Crystal	Space group	Method	Result
Rh7Ti8Ge15	Imm2	ML-r²SCAN	ħω_p 1.7 eV
Mg2WRh3	P4/mmm	ML-r²SCAN	ħω_p 5.5 eV
LaThIn3Sb3Ru8	Pmmn	ML-r²SCAN	ħω_p 2.7 eV
AgY2Nd3Se5	P6_3mc	ML-r²SCAN	ħω_p 2.5 eV
Ba2La6Si9Ir8	P4/mmm	ML-r²SCAN	ħω_p 2.5 eV
Ga5Ru4Co	P4/mmm	ML-r²SCAN	ħω_p 5.6 eV
Hf3TiN2	Amm2	ML-r²SCAN	ħω_p 3.9 eV
GaGe	Cmcm	ML-r²SCAN, from the Fermi surface	directionally averaged Drude plasma energy 7.6 eV
PbAg4	I4/mmm	ML-r²SCAN	ħω_p 6.7 eV
Ir4NiCr3	Pmmm	ML-r²SCAN	ħω_p 4.5 eV
Sc3BBi	Pm-3	ML-r²SCAN+rVV10	ħω_p 2.1 eV
Sr2NiCu3Au4	P-4m2	ML-r²SCAN	ħω_p 4.0 eV
Al16Fe3Y4	P422	ML-r²SCAN	ħω_p 1.7 eV
Na3Sr6La2	Immm	ML-r²SCAN	ħω_p 1.5 eV
Fe4V4MnTi2Ta	R-3m	ML-r²SCAN	ħω_p 3.2 eV
BaCuTiHf	P4mm	ML-r²SCAN	ħω_p 2.9 eV
Sn3Pa5P	P6_3/mcm	ML-r²SCAN	ħω_p 1.9 eV
MnAl27V4Pd14	C2/m	ML-r²SCAN	ħω_p 2.8 eV
Zr2Ta6Co3RuS24	Cmm2	ML-r²SCAN+rVV10	ħω_p 0.8 eV
Ir4NiLa2Ge3	P-4m2	ML-r²SCAN	ħω_p 2.6 eV
RhIr4GaZn6Mg6	C2/m	ML-r²SCAN, from the Fermi surface	directionally averaged Drude plasma energy 4.3 eV
Hf4Zn2FeCu4Ni4	P-4	ML-r²SCAN	ħω_p 2.9 eV
ZnIrScY2	Imm2	ML-r²SCAN	ħω_p 3.1 eV
Ru4Sn4FeV5Sc4	P-4m2	ML-r²SCAN	ħω_p 1.8 eV